Estimates, from a fitted model

Columns: ML-estimated rigidity modulus [GPa]; ML-estimated formation enthalpy [eV/atom]; ML-estimated volume per atom [Å³]; ML-estimated Young modulus [GPa]; ML-estimated highest Raman-active frequency [cm⁻¹]
Ag2BeSiO4 | 40.4 -1.99 11.24 109 985
Co3Hf7 | 36.0 -0.31 18.37 105 209
CaMn3O7 | 57 -2.21 11.24 142 734
Ge6LaRh4Y6 | 53 -0.99 20.9 137 237
AsBiO5Sr | 32.0 -2.03 15.24 80 872
Hf3SiTe4 | 37.0 -0.91 24.9 92 299
Si0.77Al0.23O1.984H0.019 | 40.7 -3.18 13.72 99 1265
Ti2FeB2 (P4/mbm) | 163 -0.80 10.56 392 711
K3HgSb3S7 | 11.2 -0.70 27.5 28.6 347
Ti3Si0.45Ge0.55C2 | 133 -0.90 12.14 317 682
VAl | 73 -0.26 14.58 183 329
Mg0.85Cd0.15O | 102 -2.81 9.93 250 586
ordered Ta0.5Nb0.5CrS4 | 34.9 -1.03 18.31 84 417
Tb0.96Ho0.04 | 22.7 -0.07 31.9 57 130
germanium antimonide | 23.7 -0.02 26.3 59 214
Co3Fe5Pd2 | 66 -0.09 12.58 178 274